Properties predicted by machine learning for known or invented materials:

Compound	Symmetry	System	Functional	Unrelaxed E_form [eV]
V3N4	Immm, No. 71	neutral missing vanadium atom (Va_{V}), V-rich limit	ML-r²SCAN	5.4
antimony(III) oxyfluoride	P21/c, No. 14	neutral missing F atom (VF), F-rich limit	ML-r²SCAN	4.91
Al2TeSe2	I41md, No. 109	neutral missing Se atom (VSe), Se-rich limit	ML-r2SCAN+rVV10	3.97
scandium oxyorthosilicate	C2/c, No. 15	neutral missing O atom (VO), O-rich limit	ML-r²SCAN	6.5
Ga2TiSc8	C2/m, No. 12	neutral missing Ti atom (VTi), Ti-rich limit	ML-r²SCAN	1.76
GeSnO4	I41md, No. 109	neutral missing O atom (VO), O-rich limit	ML-r²SCAN	4.81
GdCuO3	Pnma	neutral Gd vacancy, Gd-rich	ML-r2SCAN+U	15.0
Mn12YB6	R-3m, No. 166	neutral missing Mn atom (VMn), Mn-rich limit	ML-r²SCAN	1.86
Sn2Rh5La	Immm, No. 71	neutral missing Sn atom (VSn), Sn-rich limit	ML-r²SCAN	3.63
Ca2Mg(CO3)3	C2221	neutral O vacancy, O-rich	ML-r²SCAN	5.4
ScRbF4	C2/c, No. 15	neutral missing F atom (VF), F-rich limit	ML-r²SCAN	6.6
Ti3ZrS6	P-31c, No. 163	neutral missing Ti atom (VTi), Ti-rich limit	ML-r²SCAN	3.12
TaB2	P6/mmm	neutral B vacancy, B-rich	ML-r²SCAN	0.437
Al11Ru4	P-1, No. 2	neutral missing Al atom (VAl), Al-rich limit	ML-r²SCAN	2.59
AgHf4C3	P63/mmc, No. 194	neutral missing Hf atom (VHf), Hf-rich limit	ML-r²SCAN	4.89
Ta3HfC4	Pm-3m, No. 221	neutral missing Hf atom (VHf), Hf-rich limit	ML-r²SCAN	5.7
Se7Ir	Fm-3m	neutral Se vacancy, Se-rich	ML-r²SCAN	0.76
MgZnSeTe	R3m	neutral Te vacancy, Te-rich	ML-r²SCAN	4.49
zirconium dioxide	P-3m1, No. 164	neutral missing Zr atom (VZr), Zr-rich limit	ML-r2SCAN+rVV10	19.4
Ni2CaAs2	I4/mmm, No. 139	neutral missing Ni atom (VNi), Ni-rich limit	ML-r²SCAN	0.56
Rb3Dy2YTe6	C2/m	neutral Dy vacancy, Dy-rich	ML-r2SCAN+rVV10	7.8
BaRaCd2Bi2O	P63/mmc	neutral Cd vacancy, Cd-rich	ML-r2SCAN+rVV10	1.94
GaGe	P213, No. 198	neutral missing Ga atom (VGa), Ga-rich limit	ML-r²SCAN	1.54
Be4HgTe4S	R3m, No. 160	neutral missing S atom (VS), S-rich limit	ML-r2SCAN+rVV10	3.83